1. GdGaO3(100)/GaS(0001) heterostructure: ML-r2SCAN+rVV10 with HSE06 band edges (remark: 4f levels left out) valence band step from GaS to GdGaO3 -1.56 eV
2. Ti4NbRh3 (P4/mmm), (102) face: ML-r2SCAN vacuum work function 4.01 eV
3. I41/a NbO2(100) on Fm-3m PbTe(100): ML-r2SCAN+rVV10 with HSE06 band edges valence band step from PbTe to NbO2 -0.38 eV
4. K3YP2O8 (P-3m1): ML-GW (G₀W₀@r2SCAN) predicted bandgap energy 8.39 eV
5. Mg3Te2S (P3m1): an ML model of an optimally tuned hybrid with spin-orbit coupling predicted bandgap energy 3.16 eV
6. In0.0625Al0.6875Ga0.25Sb/InxGa1−xAs (x = 0.9375) heterojunction on InP(001): ML-HSE06 with spin–orbit coupling (remark: this method failed a lab check) conduction band step from In0.0625Al0.6875Ga0.25Sb to In0.9375Ga0.0625As -1.05 eV
7. Ac6H9AsO6 (R3c): ML-r2SCAN+rVV10 effective mass of electrons 1.42 m0
8. BaCa2MgIn4 (R-3m): ML-r2SCAN ħω_p 3.51 eV